Surrogate-model predictions

m-HfO2, N_i defect and a single P atom replacing O on neighbouring sites
functional: estimated HSE06
remark: shallow levels aren't counted
thermodynamic -2/-4 level above the valence band: 4.06 eV

α-Al2O3, first-neighbour pair formed by substitutional Mo on the Al site and a single Y atom replacing Al
functional: surrogate HSE06
remark: shallow levels aren't counted
energy of the -2/-3 transition above the valence band top: 8.04 eV